Surrogate-model predictions

| formula | theory | remark | result |
|---|---|---|---|
| lanthanum scandate (001) covered by Al3Sc (111) | surrogate r2SCAN+rVV10 | this method failed a lab check: a work of adhesion's change between two substrates | reversible work per unit area to separate the interface into two free surfaces 1.37 J/m2 |
| R-3m PdCoO2(01-12) on Fm-3m Ag(100) | surrogate r2SCAN+rVV10 | - | work per unit area to separate the interface into two free surfaces 1.64 J/m2 |